Neural-network predictions for known or invented materials (not simulated directly):

In$_2$PtCa$_5$ in No. 140 was studied in ML-r²SCAN, where its plasma frequency equals 2.5 eV. Within ML-r²SCAN, Ga$_2$Cr$_4$CN in No. 164 is found to have a plasma frequency of 2.0 eV. Within ML-r²SCAN, N$_2$Mg$_3$Au in No. 166 is found to have a plasma frequency of 3.9 eV. Within ML-r²SCAN, GaIrRuHf in No. 216 is found to have a plasma frequency of 1.1 eV. Within ML-r²SCAN, SnGa$_5$Pt$_6$ in No. 10 is found to have a plasma energy in r2SCAN of 6.2 eV. Within ML-r²SCAN, V$_4$ZrAs$_2$ in No. 136 is found to have a plasma frequency of 2.6 eV. AuAgTe$_2$ in No. 123 was studied in ML-r²SCAN, where its plasma frequency equals 6.7 eV. Ni$_3$CaBa$_4$O$_{12}$ in No. 229 was studied in ML-r²SCAN, where its plasma frequency equals 2.0 eV. Y4Mg3Ga3Ag4Pt4 in P-3m1 was studied in ML-r²SCAN, from the Fermi surface, where its mean plasma frequency equals 3.9 eV. Tc$_4$TaC$_4$ in No. 87 was studied in ML-r²SCAN, from the Fermi surface, where its mean plasma frequency equals 3.7 eV. Within ML-r²SCAN, Au$_8$Al$_6$YCa in No. 166 is found to have a plasma frequency of 4.8 eV. Ni$_{30}$Cu$_2$Ti$_3$ScZr$_4$ in No. 123 was studied in ML-r²SCAN, where its plasma frequency equals 2.5 eV.